Machine-learning estimates, not calculations

At the estimated r2SCAN+rVV10 level, the cadmium(0001)–scheelite-structured YLF(101) interface (remark: this method failed a lab check: a work of adhesion's change between two substrates) shows an interface separation energy of 0.29 J m⁻². At the estimated r2SCAN+rVV10 level, a film of TaNi₂(112) on BiTi₈O₇(010) shows a work of separation per unit area of 2.78 J m⁻². According to estimated r2SCAN+rVV10, Ni(111) on MgAl2O4(001) (spinel structure) (remark: this method failed a lab check: a work of adhesion's change between two substrates) has an interface separation energy of 1.12 J m⁻². According to estimated r2SCAN+rVV10, P-6m2 NbN(10-11) on P63/mmc Ti2InN(0001) has a work of separation per unit area of 4.16 J m⁻². According to estimated r2SCAN+rVV10, the iridium(001)–hafnium oxide (100) (polar orthorhombic hafnia type) interface (remark: this method failed a lab check: a work of adhesion's change between two substrates) has an interface separation energy of 1.98 J m⁻². According to estimated r2SCAN+rVV10, the hafnium(0001)–Sr-terminated cubic perovskite-structured SrVO₃(001) interface (remark: this method has passed no lab check, and failed one on pairs that react) has an interface separation energy of 1.83 J m⁻². According to estimated r2SCAN+rVV10, a film of TaRu(101) on Zn₂PN₃(100) (remark: this method failed a lab check: work of separation) has a work of separation per unit area of 2.61 J m⁻². At the estimated r2SCAN+rVV10 level, P-62m Pd2Si(0001) on I4/mmm In(001) shows a work of separation per unit area of 2.2 J m⁻². At the estimated r2SCAN+rVV10 level, a film of Hf₃Te₂(001) on lithium orthotantalate (001) (remark: this method failed a lab check: work of separation) shows a work of separation per unit area of 0.34 J m⁻². According to estimated r2SCAN+rVV10, a film of protactinium nitride (111) on magnesium(101̄1) has a work of separation per unit area of 2.12 J m⁻². According to estimated r2SCAN+rVV10, a film of tantalum(110) on germanium monosulfide (001) (remark: this method failed a lab check: work of separation) has a work of separation per unit area of 2.51 J m⁻². According to estimated r2SCAN+rVV10, a film of tungsten carbide (101̄0) on magnesium fluoride (110) (remark: this method failed a lab check: work of separation) has a work of separation per unit area of 0.58 J m⁻². According to estimated r2SCAN+rVV10, a film of TiIr₃(110) on copper indium sulfide (110) (remark: this method failed a lab check: work of separation) has a work of separation per unit area of 2.85 J m⁻². At the estimated r2SCAN+rVV10 level, Cmcm YSi(111) on Pnma SrZnO2(001) (remark: this method failed a lab check: work of separation) shows a work of separation per unit area of 1.64 J m⁻². At the estimated r2SCAN+rVV10 level, a film of Ge₂ON₂(010) on calcium pyrovanadate (100) shows a work of separation per unit area of 1.52 J m⁻². According to estimated r2SCAN+rVV10, Fm-3m Ir(110) on Pm-3m TmMg(100) has a work of separation per unit area of 4.98 J m⁻². According to estimated r2SCAN+rVV10, the palladium(111)–zabuyelite-structured lithium carbonate (001) interface (remark: this method failed a lab check: a work of adhesion's change between two substrates) has an interface separation energy of 0.56 J m⁻². At the estimated r2SCAN+rVV10 level, a film of tantalum carbide (100) on silver pertechnetate (112) (remark: this method failed a lab check: work of separation) shows a work of separation per unit area of 1.6 J m⁻². According to estimated r2SCAN+rVV10, a film of Pd₃B(001) on yttrium tantalate (001) (remark: this method failed a lab check: work of separation) has a work of separation per unit area of 1.05 J m⁻². According to estimated r2SCAN+rVV10, a film of niobium digermanide (101̄0) on fcc cobalt(110) has a work of separation per unit area of 4.04 J m⁻². At the estimated r2SCAN+rVV10 level, the niobium(110)–B-terminated aluminium diboride-structured scandium diboride (112̄1) interface (remark: this method has passed no lab check, and failed one on pairs that react) shows an interface separation energy of 4.94 J m⁻². At the estimated r2SCAN+rVV10 level, R3m NiS(02-21) on Pm-3m NbIr3(110) shows a work of separation per unit area of 3.29 J m⁻². According to estimated r2SCAN+rVV10, a film of ruthenium(0001) on silver aluminum telluride (101) (remark: this method failed a lab check: work of separation) has a work of separation per unit area of 1.94 J m⁻². At the estimated r2SCAN+rVV10 level, Mo(110) on CaF2(110) (fluorite structure) (remark: this method failed a lab check: a work of adhesion's change between two substrates) shows an interface separation energy of 0.66 J m⁻².